Machine-learning estimates, not calculations

[ML-estimated hybrid DFT (HSE06)] monoclinic gallium oxide, Gaᵢ-Liᵢ complex (remark: shallow levels aren't counted): transition level ε(0/+2) measured down from the CBM = 0.05 eV